Values estimated by a neural network for possibly hypothetical materials:

a-Al–Si–La–O (19.8 at.% Al, 9.2 at.% Si, 9.2 at.% La and 61.8 at.% O) / ML-DFT (r2SCAN) (remark: a learned potential made the glass) / formation energy -3.25 eV/atom
amorphous Al44Si43Y13 oxide / ML-r2SCAN+rVV10 (remark: a learned potential made the glass) / Young's modulus 97 GPa